Crystal, Method, Remark, Electron barrier [eV]
GaN(10-10)/PdPb2 interface, ML-r2SCAN with HSE06 band edges, this method failed a lab check, 1.3
GaAs(110)/WN interface, ML-r2SCAN with HSE06 band edges, this method failed a lab check, 0.5
Ge(111)/Sn4As3 interface, ML-r2SCAN with HSE06 band edges, this method failed a lab check, 0.6
SiGe(100)/Co2Si interface, ML-r2SCAN with HSE06 band edges, this method failed a lab check, 0.7
BeCo on Ge(001), ML-r2SCAN with HSE06 band edges, this method failed a lab check, 0.6
In2AsP(001)/NbCrN interface, ML-r2SCAN with HSE06 band edges, this method failed a lab check, -0.1
"Si(110)/CrSi interface, with segregated Cl", ML-r2SCAN with HSE06 band edges, this method failed a lab check, 0.4
InGaP2(110)/NbH2 interface, ML-r2SCAN with HSE06 band edges, this method failed a lab check, 0.7